Surrogate-model predictions

estimated r2SCAN+rVV10 run on Ti5Si4(001)/CdAs2O6(10-10) stack (remark: this method failed a lab check: work of separation) finished: interfacial work of separation = 4.2 J/m2
estimated r2SCAN+rVV10 run on NbAu2(11-20)/SrPd2(110) stack finished: interfacial work of separation = 2.9 J/m2
estimated r2SCAN+rVV10 run on Si2N2O(110)/RbAlF4(001) stack finished: interfacial work of separation = 0.5 J/m2
estimated r2SCAN+rVV10 run on Cr(110)–Nb2O5(110) interface (remark: this method failed a lab check: a work of adhesion's change between two substrates) finished: interfacial work of separation = 1.9 J/m2